Predictions of a model fitted to DFT for materials that may not exist (not simulated directly):

When the junction between Zn0.3125Cd0.6875Se and GaAs0.375Sb0.625, coherently strained to (001)-oriented GaAs is calculated with ML-HSE06 + spin-orbit coupling (remark: this method failed a lab check), the hole barrier from the first layer into the second is -1.43 eV.
When the junction between gallium arsenide and In0.125Al0.875As0.125P0.875, coherently strained to (001)-oriented GaAs is calculated with ML-HSE06 + spin-orbit coupling (remark: this method failed a lab check), the hole barrier from the first layer into the second is 0.81 eV.
When the junction between In0.1875Al0.375Ga0.4375N and In0.1875Al0.625Ga0.1875N, coherently strained to (0001)-oriented ZnO is calculated with ML-HSE06 + spin-orbit coupling (remark: this method failed a lab check), the hole barrier from the first layer into the second is 0.11 eV.
When Hg0.3125Zn0.6875Se/In0.0625Ga0.9375As0.25Sb0.75 on InP(001) is calculated with ML-HSE06 + spin-orbit coupling (remark: this method failed a lab check), the hole barrier from the first layer into the second is -1.16 eV.
We ran ML-HSE06 + spin-orbit coupling on AlAs/In0.5625Ga0.4375As on GaAs(001) (remark: this method failed a lab check) and found that its hole barrier from the first layer into the second is -0.77 eV.
When InAs/Al0.0625Ga0.9375As0.5625Sb0.4375 on GaSb(001) is calculated with ML-HSE06 + spin-orbit coupling (remark: this method failed a lab check), the hole barrier from the first layer into the second is -0.42 eV.
When In0.4375Al0.1875Ga0.375P/MgS0.8125Se0.1875 on InP(001) is calculated with ML-HSE06 + spin-orbit coupling (remark: this method failed a lab check), the hole barrier from the first layer into the second is 1.70 eV.
When the junction between In0.125Ga0.875As0.125Sb0.875 and In0.375Al0.4375Ga0.1875As0.4375Sb0.5625, coherently strained to (001)-oriented AlSb is calculated with ML-HSE06 + spin-orbit coupling (remark: this method failed a lab check), the hole barrier from the first layer into the second is 0.36 eV.
We ran ML-HSE06 + spin-orbit coupling on the junction between Si0.375Ge0.625 and Si0.90625Ge0.09375, coherently strained to (001)-oriented Ge (remark: this method failed a lab check) and found that its hole barrier from the first layer into the second is 0.25 eV.
We ran ML-HSE06 + spin-orbit coupling on the junction between In0.5625Al0.4375P and In0.125Al0.875As0.8125P0.1875, coherently strained to (001)-oriented GaAs0.5P0.5 (remark: this method failed a lab check) and found that its hole barrier from the first layer into the second is -0.20 eV.
When GaAs/Si0.15625Ge0.84375 on InAs(001) is calculated with ML-HSE06 + spin-orbit coupling (remark: this method failed a lab check), the hole barrier from the first layer into the second is -0.36 eV.
We ran ML-HSE06 + spin-orbit coupling on GaSb/In0.1875Al0.8125P0.25Sb0.75 on GaAs0.5Sb0.5(001) (remark: this method failed a lab check) and found that its hole barrier from the first layer into the second is 0.57 eV.
We ran ML-HSE06 + spin-orbit coupling on the junction between Hg0.625Zn0.375Se and In0.5Al0.5As0.0625Sb0.9375, coherently strained to (001)-oriented GaAs0.25P0.75 (remark: this method failed a lab check) and found that its hole barrier from the first layer into the second is -1.16 eV.
When the junction between AlAs0.125P0.875 and gallium arsenide, coherently strained to (001)-oriented GaAs0.875P0.125 is calculated with ML-HSE06 + spin-orbit coupling (remark: this method failed a lab check), the hole barrier from the first layer into the second is -0.92 eV.
We ran ML-HSE06 + spin-orbit coupling on the junction between Al0.625Ga0.375As and ZnS0.625Te0.375, coherently strained to (001)-oriented GaAs (remark: this method failed a lab check) and found that its hole barrier from the first layer into the second is 0.20 eV.
When the junction between GaAs0.625P0.375 and In0.375Al0.625As, coherently strained to (001)-oriented GaAs0.125P0.875 is calculated with ML-HSE06 + spin-orbit coupling (remark: this method failed a lab check), the hole barrier from the first layer into the second is -0.05 eV.
When the junction between Cd0.125Zn0.875O and gallium nitride, coherently strained to (10−10)-oriented Al0.0625Ga0.9375N is calculated with ML-HSE06 + spin-orbit coupling (remark: this method failed a lab check), the hole barrier from the first layer into the second is 0.15 eV.
We ran ML-HSE06 + spin-orbit coupling on the junction between Hg0.5625Cd0.4375Se and In0.25Al0.75As0.5Sb0.5, coherently strained to (001)-oriented InP (remark: this method failed a lab check) and found that its hole barrier from the first layer into the second is -0.48 eV.
We ran ML-HSE06 + spin-orbit coupling on the junction between gallium phosphide and In0.3125Ga0.6875P, coherently strained to (001)-oriented GaAs (remark: this method failed a lab check) and found that its hole barrier from the first layer into the second is 0.12 eV.
When the junction between In0.5Al0.5As and In0.75Al0.25As, coherently strained to (110)-oriented InP is calculated with ML-HSE06 + spin-orbit coupling (remark: this method failed a lab check), the hole barrier from the first layer into the second is -0.24 eV.
When the junction between Sn0.09375Ge0.90625 and Al0.625Ga0.375As0.5Sb0.5, coherently strained to (110)-oriented In0.3125Al0.25Ga0.4375As is calculated with ML-HSE06 + spin-orbit coupling (remark: this method failed a lab check), the hole barrier from the first layer into the second is 0.47 eV.
We ran ML-HSE06 + spin-orbit coupling on In0.5625Al0.3125Ga0.125As/In0.5625Al0.4375As on GaAs0.0625Sb0.9375(001) (remark: this method failed a lab check) and found that its hole barrier from the first layer into the second is 0.07 eV.
When GaAs0.25Sb0.75/In0.5Al0.5As on AlAs0.55Sb0.45(001) is calculated with ML-HSE06 + spin-orbit coupling (remark: this method failed a lab check), the hole barrier from the first layer into the second is 0.92 eV.
We ran ML-HSE06 + spin-orbit coupling on the junction between GaAs0.625P0.375 and Cd0.6875Mg0.3125S, coherently strained to (001)-oriented InP (remark: this method failed a lab check) and found that its hole barrier from the first layer into the second is 1.65 eV.